- NbGa3 on InP(001): ML-DFT-r2SCAN interfacial energy γ 0.93 J/m^2
- La3In/Si(111) contact: ML-DFT-r2SCAN interfacial energy γ -0.83 J/m^2
- TaNi2/AlGaSb2(110) contact: ML-DFT-r2SCAN interfacial energy γ 0.74 J/m^2
- Pt2Sn3 on GaAs(001): ML-DFT-r2SCAN interfacial energy γ 0.83 J/m^2
- ZrGa2/CdS(0001) contact: ML-DFT-r2SCAN interfacial energy γ -0.16 J/m^2
- AuCu on AlGaN2(0001): ML-DFT-r2SCAN interfacial energy γ 1.37 J/m^2
- VPt2/SiGe(110) contact: ML-DFT-r2SCAN interfacial energy γ -0.19 J/m^2
- ErAs on β-Ga2O3(100): ML-DFT-r2SCAN interfacial energy γ -2.40 J/m^2
- WB2 on Si(110), with segregated In: ML-DFT-r2SCAN interfacial energy γ 1.52 J/m^2
- BeCo/Si(111) contact: ML-DFT-r2SCAN interfacial energy γ -0.42 J/m^2
- PtAl2/Cd2SeTe(110) contact: ML-DFT-r2SCAN interfacial energy γ 0.77 J/m^2
- Nb5Si3 on β-Ga2O3(010): ML-DFT-r2SCAN interfacial energy γ 1.53 J/m^2